All results below come from a machine-learned surrogate that estimates what the named method would give; none is a calculation or measurement. Some random noise has been added.

Going by surrogate HSE06, the neutral-pair binding energy for an extra Li atom between lattice sites immediately neighbouring the B_i defect in germanium should be 1.0 eV.
Applied to Si containing the O interstitial attached to a dopant-vacancy complex of composition In3V (remark: all defects neutral), surrogate HSE06 gives the interstitial trapping energy as about 1.9 eV.
The predicted defect-pair binding energy (all species neutral, positive for attraction) for a pair of adjacent defects in SiGe, ordered as zinc blende (the real alloy is random) comprising an interstitial Zr atom and Bi on the Ge sublattice, using surrogate HSE06, is 0.2 eV.
The surrogate HSE06 value of the pair dissociation energy (energy needed to split the neutral pair into isolated neutral defects) for a single Ge vacancy directly beside Pd substituting for Ge in SiGe (F-43m) is 2.24 eV.
Checked the surrogate HSE06 binding energy (separated minus paired, all defects neutral) for a substitutional Ba atom and W substituting for Ge on neighbouring sites in Ge and got about 1.5 eV.
Our surrogate HSE06 estimate of the binding energy (energy released when two neutral defects form a neutral pair) for the Se_Si substitutional defect next to Ru at a site normally held by Ge in SiGe is about 1.78 eV.
Within the surrogate HSE06 approximation, the pairwise binding energy for the Pd-on-Ge substitution immediately neighbouring a substitutional Bi atom in germanium (remark: all defects neutral) takes the value 1.1 eV.
In the case of an interstitial Pt atom and the Nb interstitial in adjacent positions in the SiGe lattice (remark: all defects neutral), the defect-pair binding energy from surrogate HSE06 is 0.6 eV.
Within surrogate HSE06, the cumulative binding energy for a dopant-vacancy complex of composition Se2Be2V in Ge (Fd-3m) (remark: all defects neutral) comes to 5.81 eV.
With exchange and correlation described by surrogate HSE06, the binding energy (energy released when two neutral defects form a neutral pair) for Co on the Ge sublattice in the first coordination shell of Ga substituting for Ge in germanium is 0.0 eV.
Surrogate HSE06 puts the neutral complex binding energy for In occupying one Ge site immediately neighbouring substitutional As on the Si site in SiGe at 1.95 eV.
The entry for the Se_Ge substitutional defect paired with one Li atom in an interstitial position at nearest-neighbour distance in Ge records the surrogate HSE06 binding energy (separated minus paired, all defects neutral) as about 0.45 eV.
Entry for the nearest-neighbour configuration of the S_Si substitutional defect and an interstitial Cr atom in SiGe (F-43m): surrogate HSE06 complex binding energy (sum of the two neutral formation energies minus that of the neutral pair) = about 0.77 eV.
Surrogate HSE06 | substitutional Nb on the Si site next to Se on the Ge sublattice in SiGe (F-43m) | pair dissociation energy (energy needed to split the neutral pair into isolated neutral defects) | about 1.6 eV
Based on surrogate HSE06, the pair dissociation energy (energy needed to split the neutral pair into isolated neutral defects) for Ga substituting for Si directly beside C substituting for Ge in SiGe, ordered as zinc blende (the real alloy is random) is estimated at about 0.2 eV.
